To the reader: each result here is what a machine-learned model estimates the named functional would give, not a calculation or measurement. Some random noise has been added.

In the case of the complex formed by interstitial Cl and interstitial Fe in silicon, the binding energy for neutral defects (positive if bound) from surrogate HSE06 hybrid DFT is about 0.3 eV.
The surrogate HSE06 hybrid DFT number for the association energy (isolated defects minus complex) for neutral pair from neutral constituents of the Sr_{Si}-S_{i} complex in zincblende Si0.5Ge0.5 (chemically ordered alloy) is 2.0 eV.
Surrogate HSE06 hybrid DFT | a vacant site bordered by four B in substitutional positions in diamond-cubic germanium (Fd-3m, cubic) after capturing the Ag interstitial | sequential binding energy (energy with which the preformed neutral cluster holds one further neutral interstitial) | 3.4 eV
System: In on Ge's site next to interstitial Ag in diamond-cubic Ge (Fd-3m); functional: surrogate HSE06 hybrid DFT; pairing energy for neutral defects (> 0 is attractive): 1.4 eV.
With surrogate HSE06 hybrid DFT, the stepwise interstitial binding energy for the W_i defect held at the Bi2V cluster in diamond cubic elemental silicon (remark: all defects neutral) is about 2.4 eV.
The surrogate HSE06 hybrid DFT binding energy (positive if they attract) (between neutral defects) for interstitial Ag next to interstitial O in diamond-cubic Ge (Fd-3m) is 0.1 eV.
For a vacant site bordered by one Be and three Bi in substitutional positions in α-germanium, the cluster binding energy (isolated neutral vacancy and dopants minus the neutral cluster) at the surrogate HSE06 hybrid DFT level of theory is 6.1 eV.
Entry for the Oᵢ–Mn_Ge complex in α-Ge: surrogate HSE06 hybrid DFT binding energy Eb for neutral defects (> 0 is attractive) = about 0.9 eV.
Entry for O$_{Ge}$–Mo$_{i}$ in Ge: surrogate HSE06 hybrid DFT E$_{bind}$ (neutral defects, > 0 is attractive) = 2.54 eV.
For an interstitial Ag atom trapped by the vacancy-centred As2V cluster in α-Ge (remark: all defects neutral), the binding energy of the added interstitial expected from surrogate HSE06 hybrid DFT is 3.1 eV.
For the trapping energy (energy released when the neutral cluster binds one more neutral interstitial) of interstitial Ru bound to a cluster of one Sn substituted next to a vacancy in diamond-cubic Ge (Fd-3m, cubic), surrogate HSE06 hybrid DFT yields 3.1 eV.
As for the vacancy-dopant cluster GaMgV in diamond cubic Si (Fd3̄m), the cluster binding energy (isolated neutral vacancy and dopants minus the neutral cluster) with surrogate HSE06 hybrid DFT comes out at about 3.9 eV.
With exchange and correlation described by surrogate HSE06 hybrid DFT, the incremental interstitial binding energy for the complex formed when an interstitial vanadium atom joins a cluster of four N substituted next to a vacancy in diamond cubic silicon (Fd-3m, cubic) (remark: all defects neutral) is 0.1 eV.
The short answer is that the surrogate HSE06 hybrid DFT binding energy (positive if they attract) (between neutral defects) for the Br–Sn complex (BrGe–SnGe) in diamond-cubic Ge (Fd-3m) is 0.87 eV.
When the Br-vacancy pair (Br_Si–Va_Si) in diamond cubic silicon is treated with surrogate HSE06 hybrid DFT, the binding energy Eb (neutral pair from neutral constituents, positive if bound) is about 3.2 eV.
